At the ML-DFT-r2SCAN level, the neutral Si vacancy (VSi) in Ag2CdSiSeS3 [P1] shows a vacancy-induced change in total magnetic moment of -0.003 μB.

According to ML-DFT-r2SCAN, Si2O3Cl2 [P-1] (at 300 K) has a c-axis lattice thermal conductivity of 1.19 W/(m K).

According to ML-DFT-r2SCAN, AcSb(P2O7)2 [P21/c] has a gap to the next-higher conduction band of 0.11 eV.

According to ML-DFT-r2SCAN, Ba2GaNbN4 [Pmn21] has an atomization energy per atom with SOC of 5.08 eV/atom.

At the ML-DFT-r2SCAN level, Cu6Ni6Sn [Immm] shows a free-carrier plasma energy without interband screening of 4.50 eV.

According to ML-r2SCAN+U, CaYMnVF6 [P1] has a vt of 2.69 km s⁻¹.

According to ML-r2SCAN+U+rVV10, NaCaBiWO6 [Pna21] has a net spin moment of 0.000 μB per atom.

At the ML-DFT-r2SCAN level, BaCa4MgFe10Pd2 [P4/mmm] shows a stiffness coefficient c44 of 24.7 GPa.

According to ML-DFT-r2SCAN, the (010) surface of Rb2NaCo(CN)6 [P21/c] (from the bulk band edges) has an E_vac − E_CBM of 2.85 eV.

According to ML-DFT-r2SCAN, Y3C2 [P2/m] has an E_coh of 5.91 eV/atom.

At the ML-r2SCAN + spin-orbit coupling level, Hg6Ti2O7 [C2/m] shows a magnitude of the valence-band spin splitting of 0.00 meV.

According to ML-DFT-r2SCAN, Sr4InNbO8 [Cmmm] has a phonon free energy Fph(600 K) of -96 meV atom⁻¹.

At the ML-r2SCAN+rVV10 level, GaBiSb2Au3 [Imm2] shows an ε1 at 633 nm of -12.5.

According to ML-DFT-r2SCAN, Hf2MoPd [P4/mmm] has an AU of 0.30.

At the ML-DFT-r2SCAN level, Ba3Si6O9N4 [P3] shows a ν of the strongest IR band of 917 cm^-1.

At the ML-DFT-r2SCAN level, Li6CrFeB6Au2S19 [Cmc21] (at 300 K) shows a heat-capacity-weighted anharmonic linewidth-to-frequency ratio in percent of 2.60.